Na2CuOF5 [Cm] | ML-r2SCAN+U | effective mass of holes: 13 m₀
Lu3Zn on amorphous ZrO2 | ML-r2SCAN (remark: a learned potential made the glass) | unrelaxed work of adhesion: 4.7 J m⁻²
CaSiTe3 [P-1] | ML-r2SCAN+rVV10 | effective mass of holes: 0.9 m₀
Tl2HgTe2 [Ibam] | ML-r2SCANh | low-frequency dielectric constant: 32
NaTe3 [Im-3m] | ML-r2SCAN+rVV10 | Drude plasma energy ħΩ_p: 7.2 eV
non-crystalline Ge0.38Se0.18Si0.17S0.17Sb0.1 | an ML model of a learned potential | ρ: 4.0 g/cc
Co(10-11) [P6_3/mmc] on GdAlO3(001) [Pnma] | ML-r2SCAN+rVV10 with HSE06 band edges (remark: this method failed a lab check; 4f levels left out) | electron injection barrier: 3.1 eV
CsIn(SeO4)2 [Cmmm] | ML-r2SCAN | shear modulus G: 20 GPa
NiMg2Cl6 [Cc] | ML-r2SCAN+U+rVV10 | predicted electronic band gap: 3.4 eV
Ra2HgNpO6 [Fm-3m] | ML-HSE06 | predicted electronic band gap: 3.2 eV
La2AlNO3 [Immm] | ML-r2SCAN | predicted electronic band gap: 1.1 eV
Ca3TiN3 [Cmcm] | ML-r2SCAN | high-frequency dielectric constant ε_∞ (r2SCAN): 7.5
interface of BaSnO3 with BaSn0.25Zr0.75O3 on KTaO3(001) | an ML model of a dielectric-dependent hybrid+SOC (remark: this method failed a lab check) | barrier height for holes going from the first layer to the second layer: -0.2 eV
NdSnF7 [P2_1/c], (10-1) slab, from the bulk band edges | ML-r2SCAN (remark: 4f levels left out) | VBM depth below vacuum: 10.5 eV
CaScPd4Al2 [P-6m2], Ca and Sc on each other's sites, charge: 0 | ML-r2SCAN | total energy change on exchanging the positions of two nearby atoms: 0.4 eV
Ta3NbMn4Cu8Sb8 [C2] | ML-r2SCAN | predicted electronic band gap: 0.0 eV
non-crystalline Si0.57Ti0.24B0.19Ox | ML-r2SCAN (remark: a learned potential made the glass) | low-frequency dielectric constant: 5.5
Sc2Zr3N4 [C2/m], (40-1) slab | ML-r2SCAN | electron work function: 2.7 eV
Ba2SrAs4 [Fdd2], point defect Te(As) | ML-HSE06 (remark: further charges may be stable) | (0/+1) level relative to the valence band maximum: 0.6 eV
R-3m La2GeI2(0001) on Fm-3m Li2Te(111) | ML-r2SCAN+rVV10 with HSE06 band edges | barrier height for holes going from the film to the substrate: -0.5 eV
CuHg4AlS6 [C222], (101) slab | an ML model of the study of adsorption in HSE06 (starting from r2SCAN's structures) | hydrogen adsorption energy calculated with the HSE06 hybrid functional: -0.1 eV
FeTe [P4_2/m], point defect v(Te), in the growth that favours it most | ML-r2SCAN with HSE06 band edges (remark: further charges may be stable) | midgap formation energy: 2.7 eV
Ho3V4BiO16 [Pmm2], at 300 K | ML-r2SCAN | lattice thermal conductivity κ_l in the absence of isotopic disorder: 2.2 W/(m·K)
film of PtBi on diamond(111) | ML-r2SCAN with HSE06 band edges (remark: this method failed a lab check) | electron injection barrier: 4.1 eV